According to ML-DFT-r2SCAN, Ni₃CuIn₂ (P4/mmm, tetragonal) has a single-crystal elastic constant C44 of 85 GPa.
According to ML-DFT-r2SCAN, Zr₃Au₂Al (Fd3̄m, cubic) has a single-crystal elastic constant C44 of 49 GPa.
At the ML-DFT-r2SCAN level, La2Pt3MgAl4 (P-4m2) shows a single-crystal elastic constant C44 of 41 GPa.
According to ML-DFT-r2SCAN, AgZrTiS₄ (Imm2, orthorhombic) has a single-crystal elastic constant C44 of 25 GPa.
According to ML-r2SCAN+rVV10, Al₃MoAuO₉ (P2₁/c, monoclinic) has a single-crystal elastic constant C44 of 84 GPa.
According to ML-DFT-r2SCAN, Ho₃Ni₂Ge₄ (C2/m, monoclinic) has a single-crystal elastic constant C44 of 60 GPa.
According to ML-DFT-r2SCAN, BaOsV₂O₈ (Cmce, orthorhombic) has a single-crystal elastic constant C44 of 32 GPa.
According to ML-DFT-r2SCAN, Ti₅Zn₁₁Ga₂Ru₂ (P4/mmm, tetragonal) has a single-crystal elastic constant C44 of 91 GPa.
At the ML-DFT-r2SCAN level, Sr2Au6Ga (P1) shows a single-crystal elastic constant C44 of 18 GPa.
According to ML-r2SCAN+U, FeInF₃ (I4/mcm, tetragonal) has a single-crystal elastic constant C44 of 24 GPa.
According to ML-DFT-r2SCAN, Sc₂Fe₂Te (P4/mbm, tetragonal) has a single-crystal elastic constant C44 of 45 GPa.
At the ML-DFT-r2SCAN level, CaLa3Co (P63/mmc) shows a single-crystal elastic constant C44 of 12 GPa.
At the ML-DFT-r2SCAN level, Zr₈NiOs₇PtS₇ (R3, rhombohedral) shows a single-crystal elastic constant C44 of 82 GPa.
At the ML-r2SCAN+rVV10 level, Sb₃TeSe (R3̄m, rhombohedral) shows a single-crystal elastic constant C44 of 18 GPa.
At the ML-DFT-r2SCAN level, Sc2CuGe2 (C2/m) shows a single-crystal elastic constant C44 of 66 GPa.
According to ML-DFT-r2SCAN, La₁₂GeSi₅ (Immm, orthorhombic) has a single-crystal elastic constant C44 of 21 GPa.